Machine-learning estimates, not calculations

Calculations on L12 VIr<sub>3</sub>(100) covered by D03 LaMg<sub>3</sub>(111) with ML-predicted r2SCAN+rVV10 yield a work of separation (WoS) of 3.78 J/m2.